Estimates, from a fitted model

# ML-estimated band gap [eV]; ML-estimated enthalpy of formation [eV/atom]
Ru1 S1 Sb1 = 1.0 -0.47
ZnS0.12O0.88 = 2.9 -1.71
Ge1 S4 Sr1 Zn1 = 3.4 -1.22
Al0.6In0.2Sb0.8As0.4 = 0.8 -0.25
cubic Cs1.99K0.01AgBiBr6 (Fm-3m, no. 225) = 2.1 -1.26
InAs0.73Sb0.27 = 0.19 -0.24
orthorhombic Ba1 Bi1 Br1 Se2 (Cmcm, no. 63) = 1.3 -1.35
PrHoO3 = 5.3 -3.83
orthorhombic Dy2S2.91Se0.09 (Pnma, no. 62) = 2.7 -2.33
P4 Si3 = 1.3 -0.23
Y3Zr2Si3Ag3Se16 = 1.7 -1.14
Li0.25Na4.75ReO6 = 2.7 -1.91
SnH5CI2.36Br0.64N2 = 1.7 -0.32
Br3 Cs1 Mg1 = 6.5 -2.00
Sr1.9Ca0.1ZrIrO6 = 0.9 -2.75
Li0.66Zn0.34Sn1.8In0.2N3 = 1.9 -0.21